Estimated by a model fitted to DFT

1. GaSb, vacancy-assisted diffusion of substitutional W on Ga sites, 1+ charge state: estimated DFT-HSE06 migration barrier 1.97 eV
2. CdTe, migration of the F interstitial, 1- charge state: ML-predicted DFT-HSE06 migration barrier 0.91 eV
3. 3C-SiC, vacancy-assisted diffusion of substitutional O on Si sites, neutral charge state: ML-predicted DFT-HSE06 migration barrier 5.58 eV
4. bixbyite Y2O3, vacancy-assisted diffusion of substitutional Si on O sites, neutral charge state: surrogate DFT-r2SCAN migration barrier 2.31 eV
5. polar orthorhombic HfO2, migration of the Ru interstitial, neutral charge state: ML-predicted DFT-r2SCAN migration barrier 1.85 eV
6. orthorhombic Si2N2O, migration of the Co interstitial, 2+ charge state: estimated DFT-HSE06 migration barrier 0.41 eV
7. fluorite-type CaF2, migration of the Pd interstitial, neutral charge state: surrogate DFT-r2SCAN migration barrier 0.82 eV
8. ZnSe, migration of the Ti interstitial, neutral charge state: ML-DFT-r2SCAN migration barrier 1.08 eV
9. Ru, vacancy-assisted diffusion of substitutional F on Ru sites: ML-predicted DFT-r2SCAN migration barrier 1.29 eV
10. AlAs in F-43m, Nb migration by the vacancy mechanism, zinc-blende, on Al's site, paired with a vacancy of Al, charge -1: surrogate DFT-r2SCAN migration barrier 2.13 eV
11. zircon-type ZrSiO4, migration of the Te interstitial, 2- charge state: ML-DFT-r2SCAN migration barrier 0.59 eV
12. bulk 2H-MoS2, migration of the Cl interstitial, 1+ charge state: ML-DFT-r2SCAN migration barrier 0.75 eV
13. TiN, vacancy-assisted diffusion of substitutional Mo on N sites: ML-predicted DFT-r2SCAN migration barrier 4.15 eV
14. zircon-type HfSiO4, migration of the Te interstitial, 2- charge state: surrogate DFT-HSE06 migration barrier 0.69 eV
15. α-quartz GeO2, migration of the Sb interstitial, 5+ charge state: surrogate DFT-HSE06 migration barrier 1.66 eV
16. β-Ga2O3, vacancy-assisted diffusion of substitutional La on Ga sites, 3- charge state: ML-DFT-r2SCAN migration barrier 2.33 eV
17. ordered crystalline ZnGaInO4, migration of the vanadium interstitial, 1+ charge state: surrogate DFT-HSE06 migration barrier 1.01 eV
18. Ir in Fm-3m, K migration by the vacancy mechanism, fcc, on Ir's site, paired with a vacancy of Ir: surrogate DFT-r2SCAN migration barrier 2.65 eV
19. ordered zinc-blende SiGe, migration of the Ni interstitial, 2+ charge state: surrogate DFT-HSE06 migration barrier 0.74 eV
20. BN in P63/mmc, Ru migration by the interstitial mechanism, hexagonal, charge +3: ML-predicted DFT-HSE06 migration barrier 1.04 eV
21. wurtzite BeO, migration of the Br interstitial, 1+ charge state: ML-DFT-r2SCAN migration barrier 1.67 eV
22. ZnTe, migration of the Bi interstitial, 1- charge state: estimated DFT-r2SCAN migration barrier 1.06 eV
23. rutile TiO2, migration of the vanadium interstitial, 2+ charge state: ML-DFT-HSE06 migration barrier 1.39 eV
24. Ge, vacancy-assisted diffusion of substitutional C on Ge sites, 1- charge state: ML-estimated DFT-r2SCAN migration barrier 2.24 eV
25. bulk 2H-WS2, migration of the vanadium interstitial, 3+ charge state: surrogate DFT-r2SCAN migration barrier 1.31 eV
26. MgO, migration of the Fe interstitial, 1+ charge state: ML-predicted DFT-r2SCAN migration barrier 0.23 eV
27. ZnO in P63mc, As migration by the vacancy mechanism, wurtzite, on Zn's site, paired with a vacancy of Zn, charge -1: ML-predicted DFT-r2SCAN migration barrier 1.74 eV
28. α-quartz SiO2, migration of the B interstitial, neutral charge state: surrogate DFT-HSE06 migration barrier 2.17 eV
29. corundum Al2O3, migration of the Ge interstitial, 2+ charge state: surrogate DFT-HSE06 migration barrier 2.31 eV
30. rhombohedral AlLaO3, migration of the Mn interstitial, 2+ charge state: ML-estimated DFT-r2SCAN migration barrier 1.42 eV
31. tetragonal ZrO2, migration of the Co interstitial, 2+ charge state: ML-predicted DFT-r2SCAN migration barrier 2.37 eV
32. Ni in Fm-3m, H migration by the vacancy mechanism, fcc, on Ni's site, paired with a vacancy of Ni: ML-estimated DFT-r2SCAN migration barrier 0.86 eV